{"compound": "NdOCl", "space_group": "P21/c", "system": "at 300 K", "method": "ML-r2SCAN", "isotopically pure lattice thermal conductivity [W/(m K)]": 4}
{"compound": "Co2Rh", "space_group": "Pnma", "system": "(110) surface", "method": "ML-PBEsol", "surface energy [J/m²]": 2.6}
{"compound": "BaCu2S2(100) contacted by LaCu2(10-11), coincidence cell 2", "method": "ML-r2SCAN+rVV10 with HSE06 band edges", "remark": "this method failed a lab check", "electron barrier [eV]": 0.8}
{"compound": "cubic AlZr3N", "space_group": "Pm-3m", "method": "ML-r2SCAN", "predicted band gap [eV]": 0.0}
{"compound": "(001) monoclinic AcYRb2O4 surface", "space_group": "P2/m", "method": "ML-r2SCAN", "surface energy [J/m²]": 0.5}
{"compound": "tetragonal ZnCo2Sn", "space_group": "I4/mmm", "method": "ML-r2SCAN", "energy of formation [eV per atom]": 0.1}
{"compound": "SiC(110) (F-43m) with a KAs(001) overlayer", "method": "ML-r2SCAN+rVV10", "remark": "this method failed a lab check", "work of separation [J/m²]": 0.7}
{"compound": "(131) orthorhombic Sn3ZrO8 surface", "space_group": "Cmmm", "system": "from the bulk band edges", "method": "ML-r2SCAN", "ionization potential [eV]": 7.8}
{"compound": "tetragonal Fe2CaP2", "space_group": "I4/mmm", "method": "ML-r2SCAN", "remark": "without LO-TO splitting", "top optical phonon [cm⁻¹]": 371}
{"compound": "(11-21) trigonal MoCoTiC surface", "space_group": "P3", "method": "ML-r2SCAN", "surface energy [J/m²]": 2.4}
{"compound": "(0001) hexagonal Rh3Bi3Cu4Sc5La surface", "space_group": "P6_3/mmc", "method": "ML-r2SCAN", "adsorption energy of CO by r2SCAN [eV]": -1.8}
{"compound": "hexagonal Nb3AsS3", "space_group": "P6_3/m", "method": "ML-r2SCAN", "resistivity at 300 K [μΩ cm]": 137}